# Properties predicted by machine learning

TeO3 in Im-3 | ML-DFT (r2SCAN) | K$_0$ 124 GPa